Task: estimate the ML-r2SCAN result for Pt3Fe on amorphous HfSiO4 (remark: a learned potential made the glass; this method failed a lab check).
Answer: WF_eff 5.3 eV

Q: What does ML-r2SCAN give for largely disordered BeTl/Al2O3 (remark: a learned potential made the glass; this method failed a lab check)?
A: The WF_eff is 3.7 eV.